SmIrNi (Imma, no. 74)
functional: ML-r²SCAN
plasma frequency: 3.5 eV

TlScO3 (Ibca, no. 73)
functional: ML-r²SCAN
high-frequency dielectric constant ε∞ (r2SCAN): 5.3